Estimated by a model fitted to DFT

{"formula": "cubic GaAs", "case": "Si on the Ga sublattice with substitutional C on the Ga site as its nearest neighbour", "xc": "ML-estimated HSE06", "Fermi-level-dependent binding energy at the conduction band's bottom [eV]": 0.48}
{"formula": "rutile TiO2", "case": "1NN complex of a single Ca atom replacing Ti with one Al atom in place of a host Ti atom", "xc": "ML-predicted HSE06", "remark": "shallow levels aren't counted", "E(0/-1) − E_VBM [eV]": 0.44}
{"formula": "wurtzite AlN", "sg": "P63mc", "case": "extra, interstitial cobalt atom beside substitutional hafnium on the aluminum sublattice", "xc": "estimated HSE06", "remark": "shallow levels aren't counted", "transition level above valence band (+1/0) [eV]": 4.37}
{"formula": "rutile GeO2", "case": "Y on Ge's site next to Zr on Ge's site", "xc": "estimated HSE06", "binding energy (positive if they attract) (between neutral defects) [eV]": 0.18}
{"formula": "β-Ga2O3", "case": "V_O-Cr_i pair", "xc": "estimated HSE06", "stabilization energy of the pair in v_O(+2) + Cr_i(+2) → v_O–Cr_i(+4) [eV]": -0.96}
{"formula": "h-BN", "case": "N monovacancy with the Cu_i defect as its nearest neighbour", "xc": "estimated HSE06", "complex binding energy for total charge -2 [eV]": 2.58}
{"formula": "monoclinic HfO2", "case": "Fe substituting for Hf as a nearest neighbour of La on the Hf sublattice", "xc": "estimated HSE06", "charge-conserving binding energy for Fe_Hf(+1) + La_Hf(+1) → Fe_Hf–La_Hf(+2) [eV]": 0.49}
{"formula": "4H-SiC", "sg": "P63mc", "case": "substitutional Sc on the Si site as a nearest neighbour of interstitial Na", "xc": "surrogate HSE06", "complex binding energy for total charge 0 [eV]": 0.8}
{"formula": "wurtzite GaN", "sg": "P63mc", "case": "nearest-neighbor pair of an extra, interstitial N atom and a Ga_i interstitial", "xc": "ML-predicted HSE06", "neutral complex dissociation energy [eV]": 3.03}
{"formula": "monoclinic ZrO2", "sg": "P21/c", "case": "C on O's site next to interstitial Co", "xc": "surrogate HSE06", "remark": "shallow levels aren't counted", "ε(-2/-3) measured down from the conduction band edge [eV]": 0.05}
{"formula": "Si (silicon)", "case": "pair made of interstitial vanadium and Sb on a lattice site", "xc": "ML-predicted HSE06 hybrid DFT", "complex binding energy for neutral defects (isolated defects minus complex) [eV]": 0.34}
{"formula": "SiGe, ordered as zinc blende (the real alloy is random)", "case": "P in place of one Si atom next to Se in place of one Ge atom", "xc": "ML-predicted HSE06", "binding energy (positive if they attract) (between neutral defects) [eV]": 0.95}
{"formula": "diamond-cubic Ge", "sg": "Fd-3m", "case": "H_Ge-Zn_Ge complex", "xc": "ML-HSE06", "remark": "shallow levels aren't counted", "E_C − ε(-2/-3) [eV]": 0.59}
{"formula": "wurtzite BeO", "case": "tungsten at a beryllium site beside hafnium in place of one beryllium atom", "xc": "ML-HSE06", "binding energy (positive if they attract) (Hf_Be(+1) + W_Be(0) → Hf_Be–W_Be(+1)) [eV]": 1.6}
{"formula": "wurtzite ZnO", "sg": "P63mc", "case": "Cr interstitial and Si occupying one Zn site side by side", "xc": "ML-estimated HSE06", "charge-conserving binding energy for Si_Zn(+2) + Cr_i(0) + e⁻ → Si_Zn–Cr_i(+1) [eV]": 0.19}
{"formula": "Y3Al5O12", "case": "Ru on interstitial sites in the +4 charge state, garnet", "xc": "surrogate HSE06", "migration enthalpy [eV]": 1.52}